Surrogate-model predictions

At the surrogate r2SCAN+rVV10 level, a SrF2(111)/ZnSnP2(110) stack shows a separation work of 0.29 J m-2.

According to surrogate r2SCAN+rVV10, a Lu2Ti2O7(100)/Gd2Ti2O7(100) stack has a separation work of 1.66 J m-2.

According to surrogate r2SCAN+rVV10, a HfB12(100)/TiW(100) [bcc (100)] stack has a separation work of 5.84 J m-2.

According to surrogate r2SCAN+rVV10, a V3Ge(110)/TaO2(110) stack has a separation work of 3.28 J m-2.

According to surrogate r2SCAN+rVV10, a Cu2O(110)/Gd2O3(110) stack has a separation work of 1.8 J m-2.

According to surrogate r2SCAN+rVV10, Pnnm PtGe2(110) on Fd-3m MgAl2O4(100) (remark: this method failed a lab check: work of separation) has a separation work of 1.01 J m-2.

At the surrogate r2SCAN+rVV10 level, P63/mmc MoS2(0001) on R-3 ZnGeO3(0001) shows a separation work of 0.49 J m-2.

At the surrogate r2SCAN+rVV10 level, a Ta3Al2C(100)/LaVO4(001) stack (remark: this method failed a lab check: work of separation) shows a separation work of 2.17 J m-2.

At the surrogate r2SCAN+rVV10 level, an YP(100)/OsAl2(110) stack (remark: this method failed a lab check: work of separation) shows a separation work of 1.96 J m-2.

According to surrogate r2SCAN+rVV10, a Pt2Si3(0001)/Zr2Si(001) stack has a separation work of 3.79 J m-2.

At the surrogate r2SCAN+rVV10 level, Cu(001) on ZrO2(110) (polar orthorhombic hafnia structure) (remark: this method failed a lab check: a work of adhesion's change between two substrates) shows an ideal work of separation (W_sep) of 1.45 J m-2.

According to surrogate r2SCAN+rVV10, a Mo3Ge(100)/Sc2O3(100) stack (remark: this method failed a lab check: work of separation) has a separation work of 1.9 J m-2.

At the surrogate r2SCAN+rVV10 level, a Sc3InN(110)/CaF2(110) stack (remark: this method failed a lab check: work of separation) shows a separation work of 1.07 J m-2.

According to surrogate r2SCAN+rVV10, a GaP(111)A/BaMg2P2(0001) stack has a separation work of 1.15 J m-2.

At the surrogate r2SCAN+rVV10 level, a RbF(100)/BaO(100) stack shows a separation work of 0.67 J m-2.

According to surrogate r2SCAN+rVV10, Pb(001) on ZrO2-ended BaZrO3(001) (cubic perovskite structure) (remark: this method failed a lab check: a work of adhesion's change between two substrates) has an ideal work of separation (W_sep) of 0.53 J m-2.